Read every value below as a machine-learned estimate of what the stated method would give, not as a calculation or measurement. Some random noise has been added.

Based on ML-estimated HSE, the binding energy (positive if they attract) (between neutral defects) for H on O's site next to interstitial Hf in hexagonal La2O3 (P-3m1) is estimated at 1.7 eV.
The ML-estimated HSE data give the association energy (neutral pair from neutral constituents, positive if bound) for P on O's site next to interstitial B in HfO2 (Pca21) as 3.62 eV.
Note on interstitial C next to interstitial Cr in diamond cubic Si (Fd-3m): complex binding energy (neutral pair from neutral constituents, positive means attraction) with ML-estimated HSE is about 1.9 eV.
The value we adopt for the ML-estimated HSE incremental interstitial binding energy of a single GaV defect in Si after capturing an extra C atom between lattice sites (remark: all defects neutral) is 6.06 eV.
Our ML-estimated r²SCAN estimate of the best-site segregation energy (interface minus semiconductor interior) for the C-on-Ge substitution at the boundary between germanium(111) and a film of titanium trialuminide (remark: an idealized interface) is about -1.4 eV.
In this work, the binding energy of the complex (> 0 is attractive) for neutral defects for Hf on B's site next to Zn on B's site in BN (F-43m) at the ML-estimated HSE level is 3.8 eV.
ML-estimated r²SCAN puts the relaxed adhesion energy (work per area to split the interface, minimized over which surface keeps the impurity) for rhodium(111)/zabuyelite-type lithium carbonate (001) with an amount of S equivalent to 1/2 ML between film and substrate (remark: not checked against measurements) at 0.07 J m⁻².
For the C-Si pair ($\mathrm{C_{i}}$–$\mathrm{Si_{Se}}$) in 2H-tungsten diselenide, the E$_{bind}$ (energy cost of separating the pair) for neutral pair from neutral constituents at the ML-estimated HSE level of theory is about 2.2 eV.
The ML-estimated HSE functional places the binding energy (positive if they attract) (between neutral defects) for barium incorporated on the germanium sublattice neighboring the oxygen interstitial in zincblende SiGe (an ordered alloy) at about 1.8 eV.
ML-estimated HSE | substitutional Ge on the Sn site complexed with a vanadium interstitial in tetragonal SnO | binding energy (positive if they attract) (between neutral defects) | -0.7 eV
For the complex binding energy for neutral defects (energy cost of separating the pair) of Cu on Ge's site next to interstitial Fe in diamond-cubic Ge (Fd-3m), ML-estimated HSE yields about 1.57 eV.
ML-estimated HSE | a complex of Zn occupying one Te site and one Mn atom adsorbed on the sheet at nearest-neighbour separation in monolayer molybdenum ditelluride | neutral-pair binding energy | 1.4 eV
